Estimated by a model fitted to DFT

When Si-site Ti with an adjacent Si vacancy, q = +1 in SiC (3C) is calculated with estimated HSE06, the energy barrier for diffusion (excluding formation) is 6.39 eV.

When interstitial Br, q = -1 in GeO2 (rutile) is calculated with surrogate r2SCAN, the migration barrier is 0.4 eV.

We ran ML-predicted r2SCAN on As_Y bound to a nearest-neighbour Y vacancy in charge state -3 in bixbyite Y2O3 and found that its migration barrier is 2.49 eV.

We ran surrogate r2SCAN on the +1 state of I_int in germanium and found that its migration barrier is 1.58 eV.

When Y migration by the vacancy mechanism in BAs [F-43m] (zinc-blende, on B's site, paired with a vacancy of B, charge +1) is calculated with surrogate r2SCAN, the migration barrier is 4.15 eV.

When the 0 state of Mn_i in monoclinic HfO2 is calculated with estimated r2SCAN, the energy barrier for diffusion (excluding formation) is 2.61 eV.

When Co atom at an interstitial site with charge +2 in θ-Al2O3 is calculated with estimated r2SCAN, the migration energy is 0.47 eV.

When interstitially diffusing Ta, q = +1 in Cu2O [Pn-3m] (cuprite) is calculated with ML-predicted r2SCAN, the migration barrier is 0.97 eV.

We ran ML-r2SCAN on Zr(Ga) diffusing via V(Ga) in the -2 charge state in zinc-blende GaSb and found that its migration barrier is 1.91 eV.

When Ca_Al bound to a nearest-neighbour Al vacancy carrying total charge -4 in zinc-blende AlAs is calculated with estimated r2SCAN, the hopping barrier for long-range diffusion is 2.13 eV.

When interstitially diffusing Lu in charge state +3 in wurtzite GaN is calculated with ML-predicted HSE06, the rate-limiting migration barrier is 1.52 eV.

When Co atom at an interstitial site in charge state +1 in bulk hexagonal BN is calculated with ML-predicted r2SCAN, the migration barrier is 0.19 eV.

We ran estimated r2SCAN on interstitial Mn atoms, q = +1 in GaP [F-43m] (zinc-blende) and found that its kinetic barrier to long-range diffusion is 0.51 eV.

When the Ge interstitial [-2] in ZnS (zinc-blende) is calculated with surrogate r2SCAN, the migration barrier is 0.93 eV.

We ran ML-predicted r2SCAN on the +1 state of the Cr interstitial in SiO2 [P3221] (α-quartz) and found that its migration enthalpy is 0.44 eV.

When vacancy-mediated arsenic diffusion in ZnSe [F-43m] (zinc-blende, on Se's site, paired with a vacancy of Se, charge +3) is calculated with ML-r2SCAN, the migration energy is 1.52 eV.

We ran ML-estimated r²SCAN on vanadium interstitial migration in garnet Y3Al5O12 [No. 230] (5+ charge state) and found that its migration barrier is 1.49 eV.

We ran surrogate r2SCAN on Cu migration by the interstitial mechanism in TiO2 [I41/amd] (anatase, charge +3) and found that its kinetic barrier to long-range diffusion is 1.13 eV.

When mobile interstitial W in the +4 charge state in bixbyite In2O3 is calculated with ML-estimated r2SCAN, the activation energy for migration is 1.69 eV.

We ran surrogate r2SCAN on W migration by the interstitial mechanism in BeO [P63mc] (wurtzite, charge 0) and found that its hopping barrier for long-range diffusion is 1.88 eV.

We ran surrogate r2SCAN on Pd atom at an interstitial site with charge 0 in Sc2O3 (bixbyite) and found that its migration barrier is 0.73 eV.

We ran ML-estimated HSE06 on mobile interstitial As in the +1 charge state in YOF (rhombohedral) and found that its hopping barrier for long-range diffusion is 1.43 eV.

When Sr_Mg + V_Mg complex with charge -2 in rock-salt MgO is calculated with ML-predicted r2SCAN, the migration barrier is 2.47 eV.

When In(i) [+3] in ZrO2 (tetragonal) is calculated with estimated HSE06, the diffusion barrier is 2.13 eV.

We ran ML-r2SCAN on As atom at an interstitial site carrying total charge -1 in ZrSiO4 [I41/amd] (zircon-type) and found that its rate-limiting migration barrier is 0.63 eV.

When Sr migration by the interstitial mechanism in HfSiO4 [I41/amd] (zircon-type, charge +2) is calculated with surrogate HSE06, the long-range migration barrier is 0.38 eV.

When vacancy-mediated Sr_Zn (V_Zn partner), q = -2 in ZnO (wurtzite) is calculated with estimated r2SCAN, the migration barrier is 1.47 eV.

When the interstitial O atom in charge state 0 in zinc-blende GaAs is calculated with estimated r2SCAN, the rate-limiting migration barrier is 1.94 eV.